{"formula": "monolayer MoTe2 on Re(0001)", "xc": "ML-r2SCAN+rVV10", "unrelaxed work of separation [J/m²]": 1.42}
{"formula": "TiC (100)–single-layer BiOI interface", "xc": "ML-r2SCAN+rVV10", "unrelaxed work of separation [J/m²]": 0.33}
{"formula": "Zn (0001)–single-layer SnSe interface", "xc": "ML-r2SCAN+rVV10", "unrelaxed work of separation [J/m²]": 0.59}
{"formula": "Os (10-10)–single-layer Bi2Te3 interface", "xc": "ML-r2SCAN+rVV10", "unrelaxed work of separation [J/m²]": 3.21}
{"formula": "IrTe2–single-layer HfSe2 interface", "xc": "ML-r2SCAN+rVV10", "unrelaxed work of separation [J/m²]": 0.28}
{"formula": "monolayer ZrS2 on VTe2", "xc": "ML-r2SCAN+rVV10", "unrelaxed work of separation [J/m²]": 0.28}
{"formula": "Re (10-10)–single-layer MoS2 interface", "xc": "ML-r2SCAN+rVV10", "unrelaxed work of separation [J/m²]": 1.85}
{"formula": "Ag (100)–single-layer PdSe2 interface", "xc": "ML-r2SCAN+rVV10", "unrelaxed work of separation [J/m²]": 1.00}
{"formula": "NbS2–single-layer SnO interface", "xc": "ML-r2SCAN+rVV10", "unrelaxed work of separation [J/m²]": 0.30}
{"formula": "NbC (100)–single-layer MoTe2 interface", "xc": "ML-r2SCAN+rVV10", "unrelaxed work of separation [J/m²]": 0.74}
{"formula": "Au (111)–single-layer antimonene interface", "xc": "ML-r2SCAN+rVV10", "unrelaxed work of separation [J/m²]": 0.95}
{"formula": "Re (0001)–single-layer GaS interface", "xc": "ML-r2SCAN+rVV10", "unrelaxed work of separation [J/m²]": 1.08}